Calculated results with some random noise added

| compound | system | functional | result |
|---|---|---|---|
| corundum (Al₂O₃) | Al-site Mg complexed with Al-site Hf | approximate DFT-HSE06 | binding energy (positive if they attract) (Hf_Al(+1) + Mg_Al(0) → Hf_Al–Mg_Al(+1)) 0.53 eV |
| baddeleyite-type HfO₂ | Hf-site Ti complexed with O-site S | approximate DFT-HSE06 | binding energy (positive if they attract) (S_O(0) + Ti_Hf(-1) → S_O–Ti_Hf(-1)) 0.32 eV |